Predictions of a model fitted to DFT for materials that may not exist (not simulated directly):

With ML-HSE06, we obtain for the (010) surface of Li3SbO4 (P2/c) (from the bulk band edges) a VBM depth below vacuum of 7.7 eV.
Calculations on the (001) surface of SrCaGe (Pnma) (from the bulk band edges) with ML-HSE06 yield a VBM depth below vacuum of 2.6 eV.
With ML-r2SCAN+rVV10, we obtain for RbK3Cu2As2 (10-1) (Pm) (from the bulk band edges) a VBM depth below vacuum of 1.9 eV.
Calculations on ZnSeF6 (0001) (R-3) (from the bulk band edges) with ML-HSE06 yield a VBM depth below vacuum of 8.9 eV.
With ML-r²SCAN, we obtain for the (11-20) surface of SrScSi4N7 (P63mc) (from the bulk band edges) a VBM depth below vacuum of 6.2 eV.
With ML-r²SCAN, we obtain for ScAl7O12 (02-21) (R3c) (from the bulk band edges) a VBM depth below vacuum of 7.4 eV.
Calculations on the (11-3) surface of BiCdO2At (P21/m) (from the bulk band edges) with ML-HSE06 yield a VBM depth below vacuum of 6.0 eV.
With ML-r2SCAN+rVV10, we obtain for Be3SSe2 (010) (Cc) (from the bulk band edges) a VBM depth below vacuum of 6.2 eV.
Calculations on Ba3Si2Ge4 (001) (C2/c) (from the bulk band edges) with ML-r2SCAN+rVV10 yield a VBM depth below vacuum of 3.5 eV.
With ML-HSE06, we obtain for the (100) surface of Zr2Ir2GaBi (I-42d) (from the bulk band edges) a VBM depth below vacuum of 4.4 eV.
With ML-r2SCAN+rVV10, we obtain for SnP4Se7 (10-12) (P-3m1) (from the bulk band edges) a VBM depth below vacuum of 4.9 eV.
With ML-HSE06, we obtain for the (100) surface of Cs4UO5 (I4/m) (from the bulk band edges) a VBM depth below vacuum of 3.4 eV.
Calculations on ScSbS3 (001) (Pnma) (from the bulk band edges) with ML-r2SCAN+rVV10 yield a VBM depth below vacuum of 6.1 eV.
Calculations on ZnC2O5 (010) (Cmcm) (from the bulk band edges) with ML-HSE06 yield a VBM depth below vacuum of 9.2 eV.
Calculations on SrMgSbCl (101) (P4/nmm) (from the bulk band edges) with ML-r²SCAN yield a VBM depth below vacuum of 4.1 eV.
With ML-HSE06, we obtain for the (100) surface of BaCaSi (Pnma) (from the bulk band edges) a VBM depth below vacuum of 2.1 eV.